According to ML-r²SCAN, Zr₆IrSe₂ (P-62m, no. 189) has a bulk modulus divided by modulus of rigidity of 1.99.
At the ML-r²SCAN level, SrIrGa₅ (P4/mmm, no. 123) shows a bulk modulus divided by modulus of rigidity of 1.54.
According to ML-r²SCAN, La7Mg3 (Immm) has a bulk modulus divided by modulus of rigidity of 1.93.
At the ML-r²SCAN level, Sc₂AuGe₄ (C2/m, no. 12) shows a bulk modulus divided by modulus of rigidity of 2.07.